# A fitted model's guesses

Task: estimate the ML-DFT (r2SCAN) result for Tb2Mn4Al6Cu3Ni3 [Pmn21].
Answer: ωp 2.24 eV

Task: estimate the ML-DFT (r2SCAN) result for Mn2Ti5 [P4/mbm].
Answer: ωp 2.29 eV

Task: estimate the ML-DFT (r2SCAN) result for Ni₅Ga₃ intermetallic [P4/mmm, #123].
Answer: ωp 4.47 eV

Q: What does ML-DFT (r2SCAN) give for NbAs₆Ni₅ [Cmmm, #65]?
A: The ωp is 3.65 eV.

Q: What does ML-DFT (r2SCAN) give for La₅Pd₂Al₃ intermetallic [Cmcm, #63]?
A: The ωp is 1.89 eV.

Q: What does ML-DFT (r2SCAN) give for Ni2SiTe4 [P-3m1]?
A: The ωp is 3.32 eV.

Task: estimate the ML-DFT (r2SCAN) result for TaMn₁₂ intermetallic [Fmm2, #42].
Answer: ωp 1.38 eV

Q: What does ML-DFT (r2SCAN) give for Co₃O₁₂Pt [P4/mmm, #123]?
A: The ωp is 1.84 eV.

Q: What does ML-r²SCAN+rVV10, from the Fermi surface give for Nb25S48 [Cm]?
A: The directionally averaged Drude plasma energy is 1.16 eV.

Task: estimate the ML-r²SCAN, from the Fermi surface result for SrAg₂Au₄ intermetallic [I4/mmm, #139].
Answer: directionally averaged Drude plasma energy 5.20 eV

Q: What does ML-DFT (r2SCAN) give for Ba₆RhPt₂ intermetallic [Pnnm, #58]?
A: The ωp is 1.87 eV.

Task: estimate the ML-DFT (r2SCAN) result for LiYAl12Ni3 [Cmcm].
Answer: ωp 3.61 eV